compound & theory & remark & result \\
\hline
glassy SiLaAlO$_{x}$ (Si:La:Al = 81:12:7) & ML-HSE06 hybrid DFT & a learned potential made the glass & predicted bandgap with tail states 5.86 eV \\
glassy Si-Sr-Ti-O-N (cation ratio Si:Sr:Ti = 87:10:3, N/(N+O) = 0.39) & ML-r2SCAN meta-GGA & a learned potential made the glass & predicted bandgap with tail states 2.38 eV \\
glassy Ge–Sb–Te (13 at.% Ge, 11 at.% Sb and 76 at.% Te) & ML-HSE06 hybrid DFT & a learned potential made the glass & predicted bandgap energy with band tails omitted 1.17 eV \\
glassy SiSrAlO$_{x}$ (Si:Sr:Al = 65:18:17) & ML-r2SCAN meta-GGA & a learned potential made the glass & predicted bandgap with tail states 4.46 eV \\